About these data: all values are estimated by a machine-learned model of the named method and are neither calculated nor measured. Some random noise has been added.

At the ML-estimated r2SCAN level, the work of separation for Bi(0001) on GaN(10-10) (wurtzite structure) with H at 3.0 atoms per nm² where the two meet (remark: not checked against measurements) is 0.4 J/m².
At the ML-estimated r2SCAN level, the relaxed film-substrate work of separation for Sr(111) on Al-ended 211 MAX-type V2AlC(0001) with Cl at 3/4 monolayer coverage trapped beneath the film (remark: not checked against measurements) is about 1.1 J/m2.
Modelling a layer of Bi(0001) on a substrate of Mo2N(100) (anti-anatase structure) with 2.14 ML of C sandwiched between them (remark: not checked against measurements) with ML-estimated r2SCAN, one finds that the work of separation (relaxed separated slabs minus the joined interface, per unit area, with the impurity on its preferred side) is 0.1 J/m².
The ML-estimated r2SCAN+rVV10 data give the work of separation (relaxed separated slabs minus the joined interface, per unit area, with the impurity on its preferred side) for the Sn(100)/TiSi2(001) (C49 structure) stack with 1/2 ML of Si between the layers (remark: this method has passed no lab check, and failed one on pairs that react) as 1.2 J/m2.
The table lists the ML-estimated r2SCAN relaxed work of separation for baddeleyite-type ZrO2(-111) covered first with Cl impurities at 6.0e14 cm⁻² and then with Pb(111) (remark: not checked against measurements) as about 0.8 J/m2.
The short answer is that the ML-estimated r2SCAN+rVV10 relaxed interfacial work of separation for the Ni(111)/TaN(001) (rock salt structure) interface after the addition of F at a coverage of 0.67 ML (remark: this method has passed no lab check, and failed one on pairs that react) is 1.0 J/m2.
Modelling a film of NiAl(110) on Ni2Si(210) (Co2Si structure) with Al impurities at 1.0e15 cm⁻² at the interface (remark: this method has passed no lab check, and failed one on pairs that react) with ML-estimated r2SCAN+rVV10, one finds that the work of separation (relaxed separated slabs minus the joined interface, per unit area, with the impurity on its preferred side) is 3.3 J/m².
The ML-estimated r2SCAN+rVV10 value of the relaxed work of separation for a layer of In(101) on a substrate of Mo2C(111) (ζ-Fe2N structure) with S at an areal density of 12.2 nm^-2 sandwiched between them (remark: this method has passed no lab check, and failed one on pairs that react) is 1.7 J/m2.
The ML-estimated r2SCAN+rVV10 functional places the relaxed adhesion energy (work per area to split the interface, minimized over which surface keeps the impurity) for Cr(110) bonded to Ni2Si(100) (Co2Si structure) with 11.6 atoms/nm² of Si in between (remark: this method has passed no lab check, and failed one on pairs that react) at about 3.3 J/m².
We consider an overlayer of TiN(001) on LaAlO3(11-20) (rhombohedral perovskite structure) with B at 2.5 atoms per nm² at the buried interface (remark: this method failed a lab check: a work of adhesion's change between two substrates), for which the ML-estimated r2SCAN+rVV10 relaxed work of adhesion is 1.25 J/m2.
Modelling Sn(100)/Hf-ended SrHfO3(101) (orthorhombic perovskite structure) with 1.1e15 N atoms per square centimetre between film and substrate (remark: not checked against measurements) with ML-estimated r2SCAN, one finds that the work of separation (relaxed separated slabs minus the joined interface, per unit area, with the impurity on its preferred side) is 0.0 J/m2.
In ML-estimated r2SCAN+rVV10, the relaxed work of separation (cost per unit area of detaching the film, with the impurity on the more favourable face) associated with the K(110)/WSi2(001) (molybdenum disilicide structure) stack with 5.7e14 atoms/cm² of H between the layers (remark: this method has passed no lab check, and failed one on pairs that react) is 1.2 J/m2.
For Ru(0001) on Fe2P-type Pd2Si(11-21) with 1.9e14 B atoms per square centimetre between them (remark: not checked against measurements), the relaxed work of separation (cost per unit area of detaching the film, with the impurity on the more favourable face) expected from ML-estimated r2SCAN is 3.6 J/m2.
What does ML-estimated r2SCAN give for the interfacial work of separation (both surfaces relaxed, impurity retained by the one that binds it more strongly) of an interface holding P at 1/4 monolayer coverage between Ag(111) and baddeleyite-type HfO2(111) (remark: not checked against measurements)? 0.5 J/m².
With the ML-estimated r2SCAN+rVV10 functional, the film-substrate work of separation (including relaxation, with the impurity remaining on the surface where it is more stable) for the Au(001)/rutile-type IrO2(110) boundary decorated with 8.8 atoms/nm² of P (remark: this method has passed no lab check, and failed one on pairs that react) works out to 2.09 J/m².
